Surrogate-model predictions

Task: estimate the surrogate HSE06 result for a complex of Al replacing a Ga atom and Te substituting for N in hexagonal GaN.
Answer: binding energy (positive if they attract) (Al_Ga(0) + Te_N(+2) → Al_Ga–Te_N(+2)) 0.04 eV

Q: What does ML-estimated HSE06 give for cadmium migration by the interstitial mechanism in SiO2 in P3221 (α-quartz, charge 0)?
A: The migration barrier is 0.23 eV.

Task: estimate the ML-HSE06 result for the B_Be-C_Be pair in wurtzite BeO (remark: shallow levels aren't counted).
Answer: depth of the -1/-3 level below the CBM 1.9 eV

Q: What does surrogate HSE06 give for Be at a Hf site paired with Si in place of one Hf atom in monoclinic HfO2 (remark: shallow levels aren't counted)?
A: The transition level above valence band (+1/0) is 0.76 eV.

Q: What does ML-predicted HSE06 give for the Co interstitial in the first coordination shell of one N atom in an interstitial position in rutile SnO2 in P42/mnm (remark: shallow levels aren't counted)?
A: The +1/0 thermodynamic level below the CBM is 0.28 eV.

Q: What does ML-predicted HSE06 hybrid DFT give for P on O's site next to interstitial vanadium (V, which isn't a vacancy) in alpha-Al2O3 in R-3c?
A: The complex binding energy (energy released on pairing) for P_O⁻ + vanadium_i⁻ -> (P_O–vanadium_i)²⁻ is 0.52 eV.

Task: estimate the ML-predicted HSE06 result for a nearest-neighbor pair of a Na interstitial and a Ca_Zr substitution in baddeleyite (ZrO2) (remark: shallow levels aren't counted).
Answer: position of the +1/-1 level above the VBM 1.08 eV

Q: What does ML-estimated HSE06 give for Hf on interstitial sites in the +2 charge state in SiC in P63mc (4H)?
A: The hopping barrier for long-range diffusion is 2.51 eV.